Predictions of a model fitted to DFT for real and hypothetical materials.

Q: What does ML-r²SCAN+rVV10 with HSE06 band edges give for InP(100) covered by AlGaAs₂(100) [zincblende (110)], lattice match 2?
A: The valence offset (film less substrate) is 0.2 eV.

Task: estimate the ML-r²SCAN+rVV10 result for orthorhombic Y₂C₂Te in Pnma, orthorhombic.
Answer: bulk modulus 81 GPa

Task: estimate the ML-r²SCAN+rVV10 result for SiC₂N₄(100) deposited on InGaAs₂(100) [zincblende (110)] (remark: this method failed a lab check).
Answer: work of separation 0.9 J/m²

Task: estimate the ML-r²SCAN+rVV10 result for Ta₀.₆₆Ca₀.₃₄Ox glass (remark: a learned potential made the glass).
Answer: formation energy -3.2 eV/atom

Task: estimate the ML-DFT (PBEsol) result for a (2 0 1)-oriented monoclinic Sc₃Se₂S₂ surface in C2/m, monoclinic.
Answer: work function 4.1 eV

Task: estimate the ML-r²SCAN+rVV10 result for monoclinic KHgBr₃ in P2₁/m, monoclinic.
Answer: hole mass 2.1 m_e

Task: estimate the ML-r2SCAN meta-GGA result for cubic Ga₂MoTc in Fm3̄m, cubic.
Answer: estimated band gap 0.0 eV

Q: What does an ML model of a dielectric-dependent hybrid+SOC give for LaScO3/Ba0.5Pb0.5HfO3 on LaInO3(001) (remark: this method failed a lab check)?
A: The hole barrier from the first layer into the second is -0.4 eV.

Q: What does ML-r2SCAN meta-GGA give for tetragonal MgB₂C₂ in I4/mcm, tetragonal (remark: without LO-TO splitting)?
A: The highest zone-center phonon is 1295 cm-1.

Task: estimate the ML-r2SCAN meta-GGA result for tetragonal ordered Ag₂FeGa₀.₅Al₀.₅ in P4̄m2, tetragonal.
Answer: resistivity at 300 K 18 μΩ cm

Q: What does ML-r2SCAN meta-GGA give for trigonal divanadium nitride in P3̄1m, trigonal?
A: The mean linear thermal expansion at 300 K is 6 ppm/K.

Q: What does ML-r²SCAN+rVV10 give for monolayer InSe on Pd(100)?
A: The unrelaxed work of separation is 1.4 J/m².

Q: What does ML-r2SCAN meta-GGA give for orthorhombic Cu₂TiS₃ in Cmc2₁, orthorhombic?
A: The hole mass is 1.0 m_e.

Task: estimate the ML-r2SCAN meta-GGA result for monoclinic ScAs₃O₉ in Cc, monoclinic.
Answer: electronic permittivity 3.0

Task: estimate the ML model of a dielectric-dependent hybrid+SOC result for the LaGaO₃–NaTaO₃ heterointerface, coherently strained to (001)-oriented CaTiO₃ (remark: this method failed a lab check).
Answer: electron barrier from the first layer into the second -1.7 eV

Task: estimate the ML-r2SCAN meta-GGA result for a (1 1 1)-oriented monoclinic ZrSnSiO₆ surface in C2/m, monoclinic (from the bulk band edges).
Answer: ionization potential 7.7 eV